As for ZrAs2H2O6 [P-3m1], its ML-estimated out-of-plane lattice constant is 6.6 Å. As for intermetallic Mg(AlSn)2 (P-3m1, trigonal), its ML-estimated heat conductivity is 10 W/(m K). As for intermetallic Ca2Mg, its ML-estimated formation enthalpy is 0.00 eV/atom. As for CdSb2Te4, its ML-estimated formation enthalpy is -0.24 eV/atom.